Estimates from a network trained on simulations for known or invented materials (not first-principles results):

La2Zr2S5Se2 [P-1] by ML-r²SCAN (remark: without LO-TO splitting) => top zone-centre optical mode 347 1/cm
Sn₂TiSiO₈ [I4̄] by ML-r²SCAN (remark: without LO-TO splitting) => top zone-centre optical mode 893 1/cm